Learned estimates of DFT results for real and hypothetical materials.

NaHoHf2O6 (Imm2)
functional: ML-r2SCAN+rVV10
hole mass: 2.04 m_e

Al₁₂Mg₁₆N (R3m)
functional: ML-r2SCAN
predicted band gap: 0.00 eV

melt-quenched amorphous ZrBiHfOxNy (Zr:Bi:Hf = 40:31:29, O:N = 50:50)
functional: ML-r2SCAN+rVV10
remark: a learned potential made the glass
formation energy: -2.17 eV/atom

La6Ir3Te (P21/m)
functional: ML-r2SCAN
shear modulus: 16.5 GPa

LiCd2InSb4 (Pc)
functional: ML-DD-r2SCANH with spin-orbit coupling
predicted band gap: 0.52 eV

Co2Si-type dinickel germanide, germanium–nickel anti-site defect pair, charge: 0
functional: ML-r2SCAN
energy to exchange two nearby atoms: 2.18 eV

Ba2Sr2P2O (I4/mmm)
functional: ML-GW (G₀W₀@r2SCAN)
predicted band gap: 1.67 eV

BrC₉Ca₁₀ClN₁₈ (P2/m)
functional: ML-HSE06
predicted band gap: 4.56 eV

cubic NbN(100)/orthorhombic CaTiO₃(001) stack
functional: ML-r2SCAN+rVV10 with HSE06 band edges
remark: this method failed a lab check
electron barrier: 0.21 eV

Ag₂SiY (P6₃/mmc)
functional: ML-r2SCAN
shear modulus: 40.8 GPa

Ca3Pt3Au8 (C2/m)
functional: ML-r2SCAN
shear modulus: 30.3 GPa

Ag₂GeSeTe₂ (Cmc2₁), H at an interstitial site
functional: an ML model of the study of a defect (r2SCAN+rVV10, against HSE06's band edges)
remark: further charges may be stable
defect's formation energy in mid-gap, under the growth that favours it: 1.33 eV

Ag₂CdGeS₂Te₂ (001) (C2)
functional: ML-r2SCAN+rVV10
surface energy: 0.43 J/m2

CuCdCl4·4H2O (P-1)
functional: ML-HSE06
predicted band gap: 3.67 eV

Ba₃Sb₄Sn₂ (111) (C2/c)
functional: ML-r2SCAN
ionization energy: 3.56 eV

a-LaPO₄ gate dielectric on GaN
functional: ML-r2SCAN with hybrid band edges
remark: a learned potential made the glass; this method failed a lab check
electron barrier: 3.39 eV